Surrogate-model predictions

monoclinic HfO2, Ag_Hf-Na_i pair; estimated HSE06 (remark: shallow levels aren't counted); +2/+1 level relative to the VBM: 0.16 eV
rutile GeO2, In interstitial carrying total charge +3; ML-predicted r2SCAN; kinetic barrier to long-range diffusion: 0.54 eV
hafnon, HfSiO4, Mg at a site normally held by Si immediately neighbouring the In_Si substitutional defect; ML-predicted HSE06; binding energy (positive if they attract) (In_Si(-1) + Mg_Si(0) → In_Si–Mg_Si(-1)): 0.49 eV
Ge, interstitial Ga atom [-1], diamond-cubic; surrogate r2SCAN; kinetic barrier to long-range diffusion: 0.82 eV
In0.5Ga0.5As, with In and Ga in alternate (001) planes (the real alloy is mostly random), P_Ga-V_Ga complex; ML-predicted HSE06; complex binding energy for total charge -1: 1.5 eV
wurtzite GaN, Mo-on-Ga substitution in the first coordination shell of Ge substituting for Ga; ML-estimated HSE06 (remark: shallow levels aren't counted); +3/+2 charge-state transition energy above the VBM: 1.07 eV
bulk 2H-MoS2, beryllium in place of one molybdenum atom next to interstitial hydrogen; surrogate HSE06 (remark: shallow levels aren't counted); E(0/-1) − E_VBM: 0.03 eV
GaAs (F-43m), Si in interstitial configuration carrying total charge +4, zinc-blende; ML-r2SCAN; migration energy: 1.66 eV
wurtzite BeO, complex of the Mg_Be substitutional defect and Li at an interstitial site at nearest-neighbour separation; surrogate HSE06; binding energy (positive if they attract) (Mg_Be(0) + Li_i(+1) → Mg_Be–Li_i(+1)): 0.05 eV
α-quartz SiO2, Na substituting for Si paired with a Li interstitial; surrogate HSE06; fixed-charge binding energy for Na_Si(-3) + Li_i(+1) → Na_Si–Li_i(-2): 3.35 eV
2H-WSe2, Be occupying one W site and N occupying one Se site side by side; ML-estimated HSE06; binding energy of the 0 complex: 0.05 eV
sapphire (Al2O3), N_O substitution beside a Fe_Al substitution; estimated HSE06; fixed-charge binding energy for Fe_Al(-2) + N_O(-1) → Fe_Al–N_O(-3): -1.04 eV
tetragonal SrTiO3, first-neighbour pair formed by one Ga atom in place of a host O atom and an interstitial Li atom; estimated HSE06; binding energy with pair and constituents neutral: 1.11 eV
bixbyite In2O3 (Ia-3), complex of Cd in place of one In atom and S on the O site; surrogate HSE06 (remark: shallow levels aren't counted); ε(+5/+3) above the valence band maximum: 1.11 eV
silicon, Cl_i-Cu_i pair; ML-predicted HSE06; charge-conserving binding energy for Cl_i(+1) + Cu_i(0) → Cl_i–Cu_i(+1): 0.51 eV
cubic Y2O3 (Ia-3), yttrium vacancy beside a lutetium atom occupying an yttrium site; surrogate HSE06 (remark: shallow levels aren't counted); +1/0 level below the conduction band minimum: 4.68 eV